Surrogate-model predictions

According to ML-estimated HSE06 hybrid DFT, the (F_i–B_C) defect complex in 4H-SiC [P63mc, No. 186] (remark: shallow levels aren't counted) has a trap level E_t − E_v (0/+) of 0.87 eV.
According to ML-predicted HSE06 hybrid DFT, the (Cu_i–C_i) defect complex in GaN (remark: shallow levels aren't counted) has a trap level E_t − E_v (−/0) of 3.07 eV.